Estimates from a network trained on simulations for real and hypothetical materials

When a-Hf0.67Ti0.21La0.12O1.94 is calculated with ML-r²SCAN+rVV10 (remark: a learned potential made the glass), the formation energy per atom is -3.7 eV atom⁻¹.
We ran ML-r²SCAN on a (100)-oriented surface of HgNaFrSe2 [Cmme, orthorhombic] (from the bulk band edges) and found that its E_vac − E_VBM is 4.8 eV.
We ran ML-r²SCAN+U on V5TaTm4Sr2O20 [R3m, rhombohedral] and found that its effective mass of electrons is 2.3 m0.
We ran ML-r²SCAN with HSE06 band edges on Br incorporated on the S sublattice in Cu3Ag3P2S8 [P1, triclinic] (remark: further charges may be stable) and found that its trap level E_t − E_v (0/-1) is 1.2 eV.
We ran ML-HSE06 with spin–orbit coupling on In0.0625Ga0.9375Sb/In0.0625Al0.8125Ga0.125As on AlAs0.1875P0.8125(001) (remark: this method failed a lab check) and found that its valence band step from In0.0625Al0.8125Ga0.125As to In0.0625Ga0.9375Sb is 1.7 eV.
When Mg4As2Te [P63/mmc, hexagonal] is calculated with ML-HSE06+D3, the predicted electronic band gap is 1.5 eV.
We ran ML-r²SCAN on MgPt2 [I4/mmm, tetragonal] and found that its orientation-averaged linear expansion coefficient α(300 K) is 11 ppm/K.
We ran ML-r²SCAN on a (111)-oriented surface of TaAlO4 [Pbcn, orthorhombic] and found that its surface energy σ is 1.4 J/m^2.